These calculated values have been blurred a little, so none is exact.

For the InAs₀.₃₁₂₅P₀.₆₈₇₅–In₀.₆₈₇₅Ga₀.₃₁₂₅As heterointerface (substrate: InP(001)), approximate HSE06 with spin–orbit coupling gives the valence-band edge of InAs₀.₃₁₂₅P₀.₆₈₇₅ above that of In₀.₆₈₇₅Ga₀.₃₁₂₅As as -0.17 eV.
The approximate HSE06 with spin–orbit coupling functional places the valence-band edge of In₀.₆₂₅Ga₀.₃₇₅As₀.₈₇₅Sb₀.₁₂₅ above that of Al₀.₆₂₅Ga₀.₃₇₅As₀.₈₁₂₅Sb₀.₁₈₇₅ for the In₀.₆₂₅Ga₀.₃₇₅As₀.₈₇₅Sb₀.₁₂₅–Al₀.₆₂₅Ga₀.₃₇₅As₀.₈₁₂₅Sb₀.₁₈₇₅ heterointerface (substrate: InP(001)) at about 0.37 eV.
Based on approximate HSE06 with spin–orbit coupling, the valence-band edge of InAs₀.₁₂₅P₀.₈₇₅ above that of InAs₀.₆₂₅P₀.₃₇₅ for the InAs₀.₁₂₅P₀.₈₇₅–InAs₀.₆₂₅P₀.₃₇₅ heterointerface (substrate: GaSb(001)) is estimated at about -0.09 eV.
For β-In0.25Ga1.75O3/β-AlIn0.25Ga0.75O3 on β-Ga2O3(001) (remark: this method failed a lab check: barrier for holes), the approximate dielectric-dependent hybrid with spin–orbit coupling valence-band edge of β-In₀.₂₅Ga₁.₇₅O₃ above that of β-AlIn₀.₂₅Ga₀.₇₅O₃ is -0.04 eV.
If you need the valence-band edge of In₀.₃₁₂₅Ga₀.₆₈₇₅Sb above that of In₀.₁₈₇₅Al₀.₈₁₂₅Sb for In0.3125Ga0.6875Sb/In0.1875Al0.8125Sb on In0.1875Al0.8125Sb(001), approximate HSE06 with spin–orbit coupling gives 0.48 eV.
Result for the Zn₀.₃₇₅Cd₀.₆₂₅S₀.₆₈₇₅Te₀.₃₁₂₅–InP heterointerface (substrate: InP(110)), approximate HSE06 with spin–orbit coupling level, valence-band edge of Zn₀.₃₇₅Cd₀.₆₂₅S₀.₆₈₇₅Te₀.₃₁₂₅ above that of InP: about -0.05 eV.
For the valence-band edge of In₀.₈₁₂₅Ga₀.₁₈₇₅As above that of InAs of In0.8125Ga0.1875As/InAs on InAs(001), approximate HSE06 with spin–orbit coupling yields about 0.0 eV.
The valence-band edge of InAs above that of Al₀.₆₂₅Ga₀.₃₇₅As₀.₂₅Sb₀.₇₅ that approximate HSE06 with spin–orbit coupling assigns to the InAs–Al₀.₆₂₅Ga₀.₃₇₅As₀.₂₅Sb₀.₇₅ heterointerface (substrate: InAs₀.₆₈₇₅P₀.₃₁₂₅(001)) is -0.3 eV.
